Zn3Cd6TeSe8 (#14); ML-r²SCAN+rVV10 (remark: without LO-TO splitting); highest optical phonon frequency at Γ: 221 cm⁻¹
CrMoO6 (chromium molybdenum oxide) (#14); ML-DFT (r2SCAN) (remark: without LO-TO splitting); highest optical phonon frequency at Γ: 1096 cm⁻¹
KCdZnBr5 (potassium cadmium zinc bromide) (#3); ML-r²SCAN+rVV10 (remark: without LO-TO splitting); highest optical phonon frequency at Γ: 239 cm⁻¹
intermetallic LaCuRh (#189); ML-DFT (r2SCAN) (remark: without LO-TO splitting); highest optical phonon frequency at Γ: 185 cm⁻¹
SbO2 (#164); ML-r²SCAN+U+rVV10 (remark: without LO-TO splitting); highest optical phonon frequency at Γ: 673 cm⁻¹
CaSiNi8Pd4Au2 (#71); ML-DFT (r2SCAN) (remark: without LO-TO splitting); highest optical phonon frequency at Γ: 355 cm⁻¹
Rb2Ag2ZrS4 (rubidium silver zirconium sulfide) (#12); ML-DFT (r2SCAN) (remark: without LO-TO splitting); highest optical phonon frequency at Γ: 305 cm⁻¹
La4Al7SiAs11 (#36); ML-r²SCANh (remark: without LO-TO splitting); highest optical phonon frequency at Γ: 410 cm⁻¹